Estimates from a network trained on simulations (not calculations).

ML-G0W0 with spin-orbit coupling run on Ca₂Mg₂As₂Se (space group R3̄m, no. 166) finished: predicted band gap = 2.65 eV
ML-HSE06 hybrid DFT run on Y₃GaTe₂ (space group Immm, no. 71) finished: predicted band gap = 0.00 eV
ML-HSE06 hybrid DFT run on Cu₃MoO₅(SO₄) (space group Pnma, no. 62) finished: predicted band gap = 3.57 eV
ML-HSE06 hybrid DFT run on Ba₃HfPt₂O₉ (space group P6₃/mmc, no. 194) finished: predicted band gap = 3.90 eV
ML-HSE06 hybrid DFT run on PdMg2GeTe4 (space group I-4) finished: predicted band gap = 0.81 eV
an ML model of an optimally tuned hybrid with spin-orbit coupling run on KLaMgTe₃ (space group Cmcm, no. 63) finished: predicted band gap = 2.92 eV
ML-HSE06 hybrid DFT run on Sr2CuRhO6 (space group Fm-3m) finished: predicted band gap = 0.18 eV
ML-HSE06 hybrid DFT run on In₇SnPN₇ (space group P2/m, no. 10) finished: predicted band gap = 0.00 eV
ML-HSE06 hybrid DFT run on W₂PoO₈ (space group Fd3̄m, no. 227) finished: predicted band gap = 4.33 eV
ML-HSE06 hybrid DFT run on Zn₂SiO₄ (space group P2₁/m, no. 11) finished: predicted band gap = 4.59 eV
ML-HSE06 hybrid DFT run on H₁₃C₁₄S₂N₅O₅ (space group C2/c, no. 15) finished: predicted band gap = 2.86 eV
ML-HSE06 hybrid DFT run on Hf₁₀Te₂Se₃O₃₀ (space group P1̄, no. 2) finished: predicted band gap = 4.06 eV
ML-HSE06 hybrid DFT run on RbAl₃Tc₃Ge₄ (space group I4mm, no. 107) finished: predicted band gap = 0.00 eV
ML-HSE06 hybrid DFT run on Cu₂BiSiS₄ (space group Pmn2₁, no. 31) finished: predicted band gap = 0.14 eV
ML-HSE06 hybrid DFT run on FrAgF₃ (space group P2₁/c, no. 14) finished: predicted band gap = 2.05 eV
ML-HSE06 hybrid DFT run on K₂Ge₂Se₅ (space group I4̄2m, no. 121) finished: predicted band gap = 2.58 eV
an ML model of an optimally tuned hybrid with spin-orbit coupling run on K₂MgThTe₄ (space group P2/m, no. 10) finished: predicted band gap = 2.25 eV
ML-HSE06 hybrid DFT run on SnMnF6 (space group Cmmm) finished: predicted band gap = 3.59 eV
ML-HSE06 hybrid DFT run on CrGeTe3 (space group Cmc21) finished: predicted band gap = 0.00 eV
ML-HSEsol run on In4C4PH12ClF12 (space group F-43m) finished: predicted band gap = 2.14 eV
ML-HSE06 hybrid DFT run on Sn₂OClF (space group Cmme, no. 67) finished: predicted band gap = 2.70 eV
ML-HSE06 hybrid DFT run on MgZn₂O₃ (space group Cmc2₁, no. 36) finished: predicted band gap = 3.47 eV
ML-HSE06 hybrid DFT run on C₇H₆MnN₄O₂ (space group P2₁/c, no. 14) finished: predicted band gap = 3.30 eV
ML-HSE06 hybrid DFT run on CrZrTe₄ (space group P2/m, no. 10) finished: predicted band gap = 0.00 eV